Fe1 Ga2 Ni1 O5 (space group R3m) was studied in ML-r²SCAN+U, where its K0 equals 194 GPa.

rhombohedral Al2O3(01-12) deposited on orthorhombic BaTiO3(100) was studied in ML-r²SCAN+rVV10 (remark: this method failed a lab check), where its work of separation equals 2.24 J m-2.

Within ML-DFT-r2SCAN, the NbB/diamond(111) interface is found to have an interfacial energy γ of 3.94 J m-2.

Within ML-r²SCAN+rVV10 with HSE06 band edges, orthorhombic SiS2(010) contacted by orthorhombic TiSi(110) (remark: this method failed a lab check) is found to have an electron injection barrier of 1.08 eV.

Within ML-r²SCAN+rVV10, glassy GeSeS (atomic ratio Ge:Se:S = 10:66:24) (remark: a learned potential made the glass) is found to have a formation energy relative to the pure elements of 0.01 eV per atom.

Within ML-r²SCAN+rVV10, Ba5V6Ge2Bi4 (space group I4/mcm) is found to have a K0 of 39.7 GPa.

Within ML-DFT-HSE06, La2 Pd1 Te5 Zr1 (space group Cmc21) is found to have an estimated Eg of 0.00 eV.

Within ML-r²SCAN with HSE06's shift, glassy GeSiS (atomic ratio Ge:Si:S = 66:9:25) (remark: a learned potential made the glass; this method failed a lab check) is found to have an estimated Tauc band gap of 0.63 eV.

1L ZrS2 on an Ag(110) electrode was studied in ML-r²SCAN+rVV10, where its unrelaxed interfacial cleavage energy equals 0.92 J m-2.

Within ML-DFT-r2SCAN, crystalline Mo3Hf on amorphous HfSiO4 with 4.5 O/nm² between them (remark: a learned potential made the glass; this method failed a lab check) is found to have an effective work function of the metal on the dielectric of 4.29 eV.

Within ML-DFT-r2SCAN, Li2 N2 Ti1 (space group P-3m1) is found to have an effective mass of holes of 0.44 mₑ.

The (01-12) surface of FeIrSi2 (space group R3) was studied in ML-DFT-r2SCAN, where its surface energy σ equals 1.85 J m-2.

NbPtSi on 4H-SiC(0001) was studied in ML-r²SCAN with HSE06 band edges (remark: this method failed a lab check), where its electron injection barrier equals 1.58 eV.

Ni2MnSe4 (space group C2/m) was studied in ML-DFT-r2SCAN, where its K0 equals 66 GPa.

Within ML-DFT-r2SCAN, sodium trivanadate (NaV3O8) (space group P21/m) is found to have an effective mass of holes of 6.2 mₑ.

Within ML-r²SCAN+rVV10 with HSE06 band edges, the orthorhombic MgSiN2(100)/cubic GaAs(110) interface is found to have a valence-band offset (film minus the substrate) of -1.73 eV.

Within ML-r²SCAN+rVV10, glassy Sn–Zn–Hf–O (24 at.% Sn, 9.1 at.% Zn, 3.3 at.% Hf and 63.6 at.% O) (remark: a learned potential made the glass) is found to have a formation energy relative to the pure elements of -1.91 eV per atom.

P4/nmm AcOBr(001) on P4/nmm BiOBr(001) was studied in ML-r²SCAN+rVV10 with HSE06 band edges, where its valence-band offset (film minus the substrate) equals 0.50 eV.

Within ML-DFT-r2SCAN, the Ti2AlN/ZnSe(001) interface is found to have an interfacial energy γ of -0.95 J m-2.

RbNaFe2Br8 (space group C2/m) was studied in ML-r²SCAN+U+rVV10 (remark: without LO-TO splitting), where its ω_max(Γ) equals 299 cm^-1.

Within ML-DFT-r2SCAN, Ag1 As2 Mn2 S6 Tl1 (space group I-42m) is found to have an estimated Eg of 1.19 eV.

K2 Np1 Se4 Y1 (space group P2/m) was studied in ML-r²SCAN+rVV10, where its estimated Eg equals 0.87 eV.

Within an ML model of the study of a defect (r²SCAN, against HSE06's band edges), F incorporated on the N sublattice in B1 Ga7 N8 (space group Cm) (remark: further charges may be stable) is found to have a defect formation energy at mid-gap under the most favorable growth conditions of 0.69 eV.

Within ML-DFT-r2SCAN, C11H12N2O(301) (space group P21) is found to have an ionization potential (IP) of 5.32 eV.